LiMg₂AgAs₂ in No. 122, Cuᵢ defect by an ML model of the study of a defect (r²SCAN+rVV10, against HSE06's band edges) (remark: further charges may be stable) → defect formation enthalpy at mid-gap EF under the growth conditions most favourable to the defect 1.36 eV
monolayer SnO on Au(110) by ML-r²SCAN+rVV10 → unrelaxed work of adhesion 1.25 J m-2
BaSr2MoN4 in Pmn21 by ML-r2SCAN → B0 68 GPa
SrMgCd₂F₈ in No. 12 by ML-r2SCAN → average electron effective mass 0.57 mₑ